Surrogate-model predictions for materials that may not exist (not first-principles results).

ZrTiS6 (Amm2)
functional: ML-HSE06, on the structure from r²SCAN+rVV10
high-frequency dielectric constant (HSE06): 7.4

ZnMg₂S₃ (Pm, monoclinic)
functional: ML-r²SCAN+rVV10
ΔE_f: -1.4 eV atom⁻¹

V (Pm-3n), dilute Al solute
functional: ML-DFT-r2SCAN
enthalpy of solution from the pure element: -0.7 eV

Pt(110)/1L SnSe
functional: ML-r²SCAN+rVV10
unrelaxed W_sep: 3.3 J m-2